amorphous Ge37Si12S51 by an ML model of a learned potential => specific mass 2.97 g/cm3
Cmcm Y₃Ge₄ (001)/Pca2₁ CoAsS (010) stack by ML-r²SCAN+rVV10 (remark: this method failed a lab check) => work per unit area to separate the interface into two free surfaces 1.79 J/m2
Zn0.375Cd0.625S0.25Se0.75/In0.625Al0.375As on InP(001) by ML-HSE06 + SOC (remark: this method failed a lab check) => electron barrier from Zn₀.₃₇₅Cd₀.₆₂₅S₀.₂₅Se₀.₇₅ into In₀.₆₂₅Al₀.₃₇₅As 0.20 eV
RaSe2 (C2/c) by ML-r²SCAN+rVV10 => electron effective mass 0.33 m0
O₆SSr₃ (Pc) by ML-r²SCAN+rVV10 => mh* 4.6 m0
Hf₁₄Sn₁₀Se₇₆ glass by ML-r²SCAN with HSE06's shift (remark: a learned potential made the glass; this method failed a lab check) => predicted optical band gap Eg from the Tauc plot 1.40 eV
52.8Ta₂O₅–40SiO₂–7.2B₂O₃ glass (mol%) by ML-r²SCAN+rVV10 (remark: a learned potential made the glass) => E-modulus 78 GPa
ScPd₃/GaAs (001) stack by ML-DFT (r2SCAN) => interface energy 0.43 J/m2
As₃Cl₈Sb₁₅Sn₃ (P2₁/m) by ML-r²SCAN+rVV10 => compression modulus 21.0 GPa
KNaSnSi3As6 (P-1) by ML-DFT (r2SCAN) => G-modulus 15.7 GPa
AgCl₂O₂P (C2/c) by ML-DFT (r2SCAN) => ΔEf -1.40 eV atom⁻¹
WC-terminated W₂C (110) (ζ-Fe2N type)/Pd (001) interface by ML-r²SCAN+rVV10 (remark: this method failed a lab check) => reversible work per unit area to separate the interface into two free surfaces 4.37 J/m2
Ge₇Si₉ (Pm) by ML-DFT (r2SCAN) => compression modulus 86 GPa
(0001) BiPo₂Zr surface (R-3m) by ML-r²SCAN+rVV10 => surface formation energy 0.22 J/m2
Na₂₁Sr₂O(CN₂)₁₁(NH₂) (P1) by ML-r²SCAN+rVV10 => predicted bandgap energy 3.41 eV
(11-20) Ni₃Te₄ surface (P-3m1) by ML-DFT (r2SCAN) => surface formation energy 0.51 J/m2